Estimates from a network trained on simulations for materials that may not exist (not first-principles results).

With ML-r2SCAN+U, we obtain for CoHfTaO<sub>6</sub> [P4<sub>2</sub>nm, #102] an energy separation ΔE to the next valence band of 0.03 eV. With ML-r2SCAN+rVV10, we obtain for Gd(OH)2Br [P21/m] an energy separation ΔE to the next valence band of 0.19 eV. Calculations on C30H22N8O2 [P-1] with ML-r2SCAN+rVV10 yield an energy separation ΔE to the next valence band of 0.14 eV. Calculations on Be6BP3N9 [P3] with ML-r2SCAN yield an energy separation ΔE to the next valence band of 0.71 eV. With ML-r2SCAN+rVV10, we obtain for Bi<sub>3</sub>SF<sub>7</sub> [P3m1, #156] an energy separation ΔE to the next valence band of 0.04 eV. Calculations on C<sub>14</sub>Cl<sub>18</sub>Cu<sub>2</sub>S<sub>6</sub> [P-1, #2] with ML-r2SCAN+rVV10 yield an energy separation ΔE to the next valence band of 0.15 eV. Calculations on Zn<sub>7</sub>CdIn<sub>4</sub>S<sub>14</sub> [Pmn2<sub>1</sub>, #31] with ML-r2SCAN+rVV10 yield an energy separation ΔE to the next valence band of 0.00 eV. Calculations on Zn<sub>2</sub>Hg<sub>6</sub>PoSe<sub>8</sub>S<sub>2</sub> [I-42m, #121] with ML-r2SCAN+rVV10 yield an energy separation ΔE to the next valence band of 0.01 eV. With ML-r2SCAN, we obtain for Zn<sub>2</sub>AsPO<sub>7</sub> [Cm, #8] an energy separation ΔE to the next valence band of 0.46 eV. Calculations on Mg<sub>8</sub>GeO<sub>6</sub> [P-1, #2] with ML-r2SCAN yield an energy separation ΔE to the next valence band of 0.84 eV. With ML-r2SCAN+rVV10, we obtain for C<sub>15</sub>H<sub>13</sub>ClNO<sub>2</sub>PSe [P-1, #2] an energy separation ΔE to the next valence band of 0.02 eV. Calculations on KLiTa<sub>2</sub>Ge<sub>2</sub>O<sub>10</sub> [P2<sub>1</sub>/c, #14] with ML-r2SCAN yield an energy separation ΔE to the next valence band of 0.00 eV. With ML-r2SCAN, we obtain for Sr<sub>3</sub>Zn<sub>2</sub>(VO<sub>4</sub>)<sub>3</sub>F [P1, #1] an energy separation ΔE to the next valence band of 0.01 eV. Calculations on Rb<sub>2</sub>Be<sub>5</sub>As<sub>4</sub> [Cmcm, #63] with ML-r2SCAN yield an energy separation ΔE to the next valence band of 0.01 eV. With ML-r2SCAN+rVV10, we obtain for C<sub>12</sub>H<sub>8</sub>IGaO<sub>2</sub> [Fdd2, #43] an energy separation ΔE to the next valence band of 0.00 eV. With ML-r2SCAN, we obtain for Ca<sub>2</sub>CeZnS<sub>5</sub> [Cmc2<sub>1</sub>, #36] an energy separation ΔE to the next valence band of 0.02 eV. With ML-r2SCAN+rVV10, we obtain for PtC4As2H16Cl6 [Immm] an energy separation ΔE to the next valence band of 0.07 eV. With ML-r2SCAN, we obtain for samarium(III) iodate [P2<sub>1</sub>/c, #14] an energy separation ΔE to the next valence band of 0.00 eV. With ML-r2SCAN, we obtain for Ca<sub>5</sub>Ge<sub>2</sub>N<sub>6</sub> [Pbam, #55] an energy separation ΔE to the next valence band of 0.00 eV. With ML-r2SCAN+rVV10, we obtain for V<sub>3</sub>O<sub>6</sub>(SbO<sub>4</sub>) [P-4m2, #115] an energy separation ΔE to the next valence band of 0.04 eV. With ML-r2SCAN+rVV10, we obtain for C<sub>13</sub>H<sub>7</sub>Cl<sub>3</sub>O<sub>3</sub> [P-1, #2] an energy separation ΔE to the next valence band of 0.02 eV. With ML-r2SCAN, we obtain for RaY2O4 [Fd-3m, No. 227] an energy separation ΔE to the next valence band of 0.00 eV. Calculations on Cd<sub>3</sub>Te<sub>2</sub>I<sub>2</sub> [C2/c, #15] with ML-r2SCAN+rVV10 yield an energy separation ΔE to the next valence band of 0.02 eV. Calculations on SrBiF<sub>5</sub> [C2/c, #15] with ML-r2SCAN yield an energy separation ΔE to the next valence band of 0.38 eV. With ML-r2SCAN+rVV10, we obtain for Si<sub>3</sub>H<sub>5</sub>CdCl<sub>3</sub>N<sub>2</sub> [C2/c, #15] an energy separation ΔE to the next valence band of 0.01 eV. Calculations on TlBe<sub>3</sub>As<sub>2</sub>Cl<sub>3</sub> [Pbcm, #57] with ML-r2SCAN+rVV10 yield an energy separation ΔE to the next valence band of 0.02 eV. Calculations on C2H12Cl4N6Mg [P-1] with ML-r2SCAN+rVV10 yield an energy separation ΔE to the next valence band of 0.01 eV. Calculations on Ag<sub>2</sub>BeGeTe<sub>4</sub> [I-4, #82] with ML-r2SCAN+rVV10 yield an energy separation ΔE to the next valence band of 0.09 eV. Calculations on nickel(II) aluminate [I422, #97] with ML-r2SCAN+rVV10 yield an energy separation ΔE to the next valence band of 0.02 eV. With ML-r2SCAN+rVV10, we obtain for zinc carbodiimide [R3m, #160] an energy separation ΔE to the next valence band of 0.07 eV. Calculations on Rb3LiCe2S6 [C2/m] with ML-r2SCAN yield an energy separation ΔE to the next valence band of 0.00 eV. With ML-r2SCAN+rVV10, we obtain for Zr<sub>2</sub>MoO<sub>7</sub> [P2<sub>1</sub>, #4] an energy separation ΔE to the next valence band of 0.02 eV.